Calculated results with some random noise added

| Formula | Symmetry | Case | Method | Remark | Migration barrier for 3D percolation [eV] |
|---|---|---|---|---|---|
| zinc-blende SZn | F-43m | interstitial nickel (Ni_i) diffusion, +1 charge state, unpaired electrons: 1 | approximate r2SCAN meta-GGA | The lowest form's or the saddle's largest moves, in the smaller cell and then in HSE06, add up to over 0.8 Å, so HSE06's value is less sure | 0.1 |